Estimates for ideal, clean interfaces

Crystal & Method & Remark & Ideal work of separation (W$_{sep}$) [J/m^2] \\
\hline
rhombohedral Y$_2$C(0001)/zircon-type TbVO$_4$(100) interface & ML-r2SCAN+rVV10 & this method failed a lab check: work of separation & 2.55 \\
α-Pt$_2$Si(112)/orthorhombic VB(111) interface & ML-r2SCAN+rVV10 & - & 3.53 \\
Im-3m Fe(110) on I4/mmm TaNi2(110) & ML-r2SCAN+rVV10 & - & 4.76 \\
tetragonal ZrH$_2$(101)/tetragonal SrHBr(001) interface & ML-r2SCAN+rVV10 & this method failed a lab check: work of separation & 0.27 \\
rock-salt TbAs(100)/cubic TmMg(100) interface & ML-r2SCAN+rVV10 & - & 2.2 \\
rock-salt HoS(100)/orthorhombic Bi$_2$S$_3$(100) interface & ML-r2SCAN+rVV10 & this method failed a lab check: work of separation & 1.12 \\
Td-TaIrTe$_4$(001)/β′-TaRu(111) interface & ML-r2SCAN+rVV10 & - & 1.82 \\
orthorhombic BiTi$_8$O$_7$(010)/α-MoB(001) interface & ML-r2SCAN+rVV10 & - & 2.89 \\